Surrogate-model predictions

{"compound": "HfZrO4", "space_group": "Pc", "system": "Li on the Zr site beside a Ga atom occupying a Hf site, an ordered alloy", "method": "surrogate HSE06", "binding energy at E_F = the conduction band's bottom [eV]": -0.73}
{"compound": "4H-SiC", "system": "first-neighbour pair formed by one Se atom in place of a host C atom and Li at an interstitial site", "method": "surrogate HSE06", "complex binding energy, Se_C(0) + Li_i(+1) → Se_C–Li_i(+1) [eV]": 0.92}
{"compound": "zinc-blende ZnTe", "system": "complex of boron on the zinc site and a hydrogen atom at an interstitial site", "method": "surrogate HSE06", "binding energy (positive if they attract) (Fermi level at the conduction band's bottom) [eV]": 0.85}
{"compound": "monoclinic ZrO2", "system": "C_i defect and a single Li atom replacing Zr side by side", "method": "ML-HSE06", "binding energy associated with Li_Zr(-3) + C_i(+2) → Li_Zr–C_i(-1) [eV]": 3.11}
{"compound": "α-Al2O3", "system": "Sr on Al's site next to Ti on Al's site", "method": "ML-HSE06", "binding energy (positive if they attract) (Sr_Al(-1) + Ti_Al(+1) → Sr_Al–Ti_Al(0)) [eV]": 0.8}
{"compound": "diamond cubic Si", "space_group": "Fd-3m", "system": "Se-on-Si substitution and W occupying one Si site on neighbouring sites", "method": "ML-estimated HSE06", "fixed-charge binding energy for Se_Si(+1) + W_Si(+1) → Se_Si–W_Si(+2) [eV]": 1.19}
{"compound": "tetragonal rutile SnO2", "system": "Al_Sn-Na_i pair", "method": "ML-HSE06", "binding energy (positive if they attract) (Al_Sn(-1) + Na_i(+1) → Al_Sn–Na_i(0)) [eV]": 0.72}
{"compound": "HfSiO4", "space_group": "I41/amd", "system": "complex of sulfur at an oxygen site and strontium on the hafnium site", "method": "surrogate HSE06", "pair binding energy (S_O(0) + Sr_Hf(-2) → S_O–Sr_Hf(-2)) [eV]": 0.32}
{"compound": "β-Ga2O3", "system": "single K interstitial immediately neighbouring Ca occupying one Ga site", "method": "ML-estimated HSE06", "binding energy (positive if they attract) (Ca_Ga(0) + K_i(+1) → Ca_Ga–K_i(+1)) [eV]": 0.34}
{"compound": "beta-Si3N4", "space_group": "P63/m", "system": "complex of Mn on the Si site and a Si_i interstitial", "method": "ML-predicted HSE06", "binding energy evaluated at mid-gap [eV]": 3.43}
{"compound": "cubic Y2O3", "system": "substitutional Sn on the Y site next to Cu occupying one Y site", "method": "ML-predicted HSE06", "binding energy (positive if they attract) (Cu_Y(-2) + Sn_Y(-1) → Cu_Y–Sn_Y(-3)) [eV]": -0.02}
{"compound": "monoclinic HfO2", "system": "Mo on the Hf site next to substitutional Zr on the Hf sublattice", "method": "surrogate HSE06", "binding energy (positive if they attract) (Fermi level at the host's own trapped hole's level) [eV]": -0.01}
{"compound": "wurtzite GaN", "space_group": "P63mc", "system": "beryllium on the gallium site next to a Te_N substitution", "method": "estimated HSE06", "association energy for Be_Ga(0) + Te_N(+2) → Be_Ga–Te_N(+2) [eV]": 2.18}
{"compound": "CuAu-I ordered InGaAs2", "space_group": "P-4m2", "system": "single Fe interstitial with the Be_Ga substitutional defect as its nearest neighbour, an ordered alloy", "method": "surrogate HSE06", "binding energy for E_F pinned at mid-gap [eV]": 0.54}
{"compound": "zinc-blende GaAs", "system": "Se on As's site next to interstitial Mn", "method": "estimated HSE06", "energy released by the reaction Se_As(+1) + Mn_i(+1) → Se_As–Mn_i(+2) [eV]": -0.24}
{"compound": "hexagonal La2O3", "system": "nearest-neighbour configuration of substitutional Fe on the La site and interstitial Na", "method": "ML-HSE06", "binding energy (positive if they attract) (Fe_La(-3) + Na_i(+1) → Fe_La–Na_i(-2)) [eV]": 1.01}
{"compound": "α-quartz SiO2", "space_group": "P3221", "system": "S in place of one O atom paired with interstitial C", "method": "ML-predicted HSE06", "binding energy with the Fermi level at mid-gap [eV]": 1.07}
{"compound": "rutile TiO2", "system": "Sr at a site normally held by Ti as a nearest neighbour of Ga substituting for Ti", "method": "ML-HSE06", "energy gain upon Ga_Ti(-1) + Sr_Ti(-2) → Ga_Ti–Sr_Ti(-3) [eV]": -0.01}
{"compound": "InGaZnO4", "space_group": "P2/m", "system": "Ba at a Ga site beside B substituting for Ga, an ordered alloy", "method": "ML-predicted HSE06", "binding energy evaluated at the conduction band's bottom [eV]": 0.67}
{"compound": "zinc-blende GaP", "system": "Te in place of one P atom next to interstitial Fe", "method": "ML-predicted HSE06", "binding energy (positive if they attract) (between neutral defects) [eV]": 0.06}
{"compound": "germanium", "system": "complex of a C_Ge substitution and an extra, interstitial Cu atom", "method": "ML-HSE06", "association energy for C_Ge(0) + Cu_i(+1) → C_Ge–Cu_i(+1) [eV]": 0.03}
{"compound": "bulk 2H-MoS2", "system": "substitutional Mg on the Mo sublattice next to O substituting for S", "method": "surrogate HSE06", "fixed-charge binding energy (q = -1) [eV]": 0.74}
{"compound": "cubic Sc2O3", "space_group": "Ia-3", "system": "Al substituting for Sc paired with a vacancy on the Sc site", "method": "ML-predicted HSE06", "complex binding energy for total charge 0 [eV]": 0.61}
{"compound": "orthorhombic Si2N2O", "system": "complex of a single N vacancy and the H_i defect at nearest-neighbour separation", "method": "ML-estimated HSE06", "neutral binding energy [eV]": 4.28}